ML-r²SCAN gives Pb in Ir at 700 K a ΔG_seg at grain boundaries of -1.3 eV.

ML-r²SCAN gives the Ge impurity in Co at T = 900 K a ΔG_seg at grain boundaries of -0.3 eV.

ML-r²SCAN predicts that the B impurity in Al at T = 900 K has a ΔG_seg at grain boundaries of -0.8 eV.

ML-r²SCAN gives Br in Ni at 800 K a ΔG_seg at grain boundaries of -1.2 eV.

ML-r²SCAN predicts that the Cr impurity in Ni at T = 800 K has a ΔG_seg at grain boundaries of -0.2 eV.

ML-r²SCAN gives the Ir impurity in Au at T = 750 K a ΔG_seg at grain boundaries of -0.1 eV.

ML-r²SCAN predicts that Pb in Ti at 400 K has a ΔG_seg at grain boundaries of -0.4 eV.

ML-r²SCAN gives H in Ag at 900 K a ΔG_seg at grain boundaries of 0.0 eV.